# Estimates from a network trained on simulations (not first-principles results)

We ran ML-r2SCAN with HSE06 band edges on a Ta antisite on the Bi site (Ta(Bi)) in triclinic BiTaO4 (Δμ at the growth limit of lowest defect ΔHf) (remark: further charges may be stable) and found that its defect formation enthalpy with the Fermi energy at midgap is 0.29 eV.